Machine-learning estimates, not calculations

compound  functional  remark  W_sep [J m-2]
NiSb2(010)/NdTe(100)  ML-estimated r2SCAN+rVV10  -  1.1
VTc(100)/β-W(111)  ML-estimated r2SCAN+rVV10  -  5.8
Mg(10-11)/Cu6Sn5(100)  ML-estimated r2SCAN+rVV10  -  1.7
TiN(001)/CaF2(111)  ML-estimated r2SCAN+rVV10  this method failed a lab check: a work of adhesion's change between two substrates  0.6